Surrogate-model predictions

CuAu-type InGaAs2, complex of a H interstitial and a K interstitial (H_{i}–K_{i}), ordered alloy by ML-estimated hybrid DFT (HSE06) (remark: shallow levels aren't counted) -> transition level above valence band (+2/0) 0.55 eV
2H-molybdenum(IV) sulfide [#194], complex of S-site F and Mo-site Y (FS–YMo) by ML-predicted hybrid DFT (HSE06) (remark: shallow levels aren't counted) -> transition level above valence band (0/-1) 0.4 eV
calcium difluoride [#225], complex of Ca-site B and Ca-site Sc (BCa–ScCa) by estimated hybrid DFT (HSE06) (remark: shallow levels aren't counted) -> transition level above valence band (0/-1) 7.99 eV
cuprite dicopper oxide, complex of Cu-site W and a H interstitial (W_{Cu}–H_{i}) by ML-hybrid DFT (HSE06) (remark: shallow levels aren't counted) -> transition level above valence band (+1/0) 0.65 eV